Compound & Space group & System & Functional & E$_{vac}$ − E$_{VBM}$ [eV] \\
\hline
(02$\bar{2}$1)-oriented H$_2$Si$_4$C$_4$O surface & #166 & from the bulk band edges & ML-HSE & 6.43 \\